# Approximate values from a learned model for known or invented materials

When Pd₂Ge on an AlN (101̄0) substrate is calculated with ML-DFT-r2SCAN, the interfacial energy is 2.42 J/m^2.
We ran ML-DFT-r2SCAN on ScGa₃ on a ZnSe (001) substrate and found that its interfacial energy is -0.25 J/m^2.